Surrogate-model predictions

Task: estimate the ML-HSE06 result for the nearest-neighbour configuration of one La atom in place of a host Hf atom and Cu at an interstitial site in HfO2 (space group Pca21) (remark: shallow levels aren't counted).
Answer: thermodynamic 0/-2 level above the valence band 4.98 eV